## CaSn2S4 (#65)
ML-r2SCAN+rVV10 results
incompressibility: 50.2 GPa

## BaCu5Sn3 (Cmcm)
ML-DFT (r2SCAN) results
incompressibility: 77 GPa

## La8AsBi5 (#82)
ML-r2SCAN+rVV10 results
incompressibility: 54 GPa

## K2Sn2O3 (#12)
ML-r2SCAN+rVV10 results
incompressibility: 31.5 GPa